A fitted model's guesses (not simulated directly).

[ML-r²SCAN+U] monoclinic La2ScRuO6 (C2/m, no. 12): mh* = 6.4 m_0
[ML-DFT (r2SCAN)] Ba2ZrSnO6 (P21/c) (remark: without LO-TO splitting): highest Γ-point phonon frequency = 781 cm-1
[ML-DFT (r2SCAN)] non-crystalline In2O3-ZnO-Ga2O3 (molar ratio 48.4:38.7:12.9) (remark: a learned potential made the glass): low-frequency dielectric constant = 14.9
[ML-r²SCAN+U] Na6Mn3In6Ga2O20 (C2/c): CBM effective mass = 3.6 m_0